Estimates, from a fitted model

# ML-estimated fundamental gap [electronvolts]; ML-estimated incompressibility [GPa]; ML-estimated enthalpy of formation [eV/atom]
NaTa(AsS3)2 1.66, 22.1, -0.65
Ba2CaY2O6 5.18, 102, -3.5
Na1.2Ag0.8O2 1.68, 60, -0.9
Ba0.04Sr1.96YInS5 (#36) 3.01, 55, -2.0
Mg2Sc2Mo2Se11 1.07, 34.5, -1.0
DyZnPSe 1.71, 70, -1.4
CsY3TeSe2S5 1.89, 43.1, -1.7
Bi2Te1.9Se1.1 0.26, 39.0, -0.21